ML estimates for materials that may not exist (not calculations)

When amorphous Co74B11Fe11Al4 is calculated with ML-DFT-r2SCAN (remark: a learned potential made the glass), the density is 8.21 g/cm^3.

When amorphous Ti61Si39 oxide is calculated with an ML model of a learned potential, the density is 3.23 g/cm^3.